Estimates for ideal, clean interfaces

estimated r2SCAN+rVV10 gives P6/mmm YSi₂ (10-11)/P31c Si₃N₄ (10-10) (remark: this method failed a lab check: work of separation) a work of separation per unit area of 1.9 J/m^2.

estimated r2SCAN+rVV10 predicts that Co (0001) on top of tungsten carbide-type MoC (10−11) (remark: this method has passed no lab check, and failed one on pairs that react) has an interface separation energy of 4 J/m^2.

estimated r2SCAN+rVV10 gives P6/mmm LaCu₂ (10-10)/P6/mmm YB₂ (10-10) a work of separation per unit area of 3.9 J/m^2.

estimated r2SCAN+rVV10 gives Pbcn Mo₂C (010)/Pmn2₁ WTe₂ (001) a work of separation per unit area of 1.4 J/m^2.

estimated r2SCAN+rVV10 gives P6₃/mmc Pr (0001)/Fd-3m LaRh₂ (111) a work of separation per unit area of 2.5 J/m^2.

estimated r2SCAN+rVV10 predicts that Pnma BaCeO₃ (010)/Pnnm CaBr₂ (010) has a work of separation per unit area of 0.6 J/m^2.

estimated r2SCAN+rVV10 predicts that Pm-3m Ti3AlN(110) on R-3m RbTbS2(10-14) (remark: this method failed a lab check: work of separation) has a work of separation per unit area of 2 J/m^2.

estimated r2SCAN+rVV10 gives Y (0001) on top of N-ended TaN (0001) (tungsten carbide type) (remark: this method has passed no lab check, and failed one on pairs that react) an interface separation energy of 6.4 J/m^2.

estimated r2SCAN+rVV10 predicts that Im-3m Nb(110) on Immm Rb2PtS2(001) (remark: this method failed a lab check: work of separation) has a work of separation per unit area of 0.4 J/m^2.

estimated r2SCAN+rVV10 gives Pm-3m TbZn (111)/Pm-3m ScPt₃ (111) a work of separation per unit area of 3.5 J/m^2.

estimated r2SCAN+rVV10 predicts that P-31m Ta2N(11-2-1) on Pnnm OsAs2(010) (remark: this method failed a lab check: work of separation) has a work of separation per unit area of 3.3 J/m^2.

estimated r2SCAN+rVV10 gives Im-3m Nb(110) on Pm-3m LaSn3(111) a work of separation per unit area of 2.7 J/m^2.